Estimates, from a fitted model

Columns: ML-estimated band gap energy [eV]; ML-estimated bulk modulus [GPa]; ML-estimated formation enthalpy [eV/atom]; ML-estimated thermal conductivity k [W/(cm K)]
W3S7Br4, 1.84 15.1 -0.56 0.0207
SrGa2Se4, 2.93 34.5 -1.2 0.0143
Ag3La2RbTe5 (No. 63), 1.45 31.2 -1.1 0.0056
HgAgSeF, 1.88 42.1 -0.78 0.0087
Cs2CaBr4, 6.48 15.0 -2.3 0.0072
WBrNO4, 2.40 21.7 -1.1 0.0174
P3Se4Br, 2.19 15.3 -0.16 0.0141
Lu0.55Pr0.45VO4, 3.44 124 -3.1 0.059
AlCd2AgTe4, 1.63 41.6 -0.45 0.0107
Eu0.8Gd0.2PO4, 3.33 127 -3.2 0.0466
CdCs2SnSe4 (Ama2), 2.34 17.1 -1.0 0.0058
Ta2BaAs2S11, 1.82 23.8 -0.8 0.0097
Zn0.95Hg0.05Sc2S4 (No. 227), 1.98 85 -1.8 0.0294
SiAs0.5P0.5, 1.63 32.6 -0.30 0.191
CdLi2SiTe4, 1.87 31.9 -0.62 0.0155
CsCl0.8Br0.2, 7.61 17.6 -2.3 0.0073
Cs3Ge2P5S18, 3.05 15.7 -0.65 0.0102
Pb0.4Ca0.3Sr0.276Mg0.024MoO4, 3.47 72 -2.3 0.0181
AgAuIn2Se4, 0.90 49.7 -0.42 0.0084
Ag2BiS3, 0.84 45.5 -0.21 0.00358
La2MnSe2O1.94F0.06, 1.69 75 -2.7 0.0230
Na2Zn(SiS3)2, 3.72 28.5 -1.1 0.0139
Cr2P3.9As0.1Pb3O16, 2.86 58 -2.2 0.0151
Ga10Ge0.99Si0.01Pb3O20, 3.92 94 -2.0 0.0211
Sm0.05Er0.95In3S6, 1.23 72 -1.1 0.0113
La0.9Y0.1H3, 2.02 68 -0.61 0.0350
MnAl2O3.95Se0.05, 4.94 195 -3.1 0.074
Cs2AgPr0.36Sb0.64Br6, 2.30 21.6 -1.4 0.00290
CsSr2NiI7, 2.20 13.1 -1.4 0.00461
LaW0.95Cr0.05N3, 1.22 162 -1.1 0.055
BaIn2Ge4Ir4, 0.23 135 -0.52 0.0281
CsSn0.35Ge0.65Br3, 2.16 15.7 -1.3 0.00416